Estimates from a network trained on simulations for real and hypothetical materials:

We ran ML-DFT-r2SCAN on Sn<sub>3</sub>NiIr<sub>12</sub> (space group P4/mmm) and found that its unscreened plasma frequency is 3.20 eV.
We ran ML-r2SCAN+rVV10 on melt-quenched amorphous HfMgScO<sub>x</sub> (Hf:Mg:Sc = 61:25:14) (remark: a learned potential made the glass) and found that its energy of formation is -3.59 eV/atom.